| crystal | symmetry | case | functional | work function φ [eV] |
|---|---|---|---|---|
| Hf4CoCu | I422 | (332) surface | ML-r2SCAN | 3.96 |
| Be₁₃Pd₃ (134̄1) surface | #167 | - | ML-r2SCAN | 4.63 |
| VCo₂Pd (011̄5) surface | #166 | - | ML-r2SCAN | 4.66 |
| Mn7BeCo5SiGe2 | I-4m2 | (112) surface | ML-r2SCAN | 4.18 |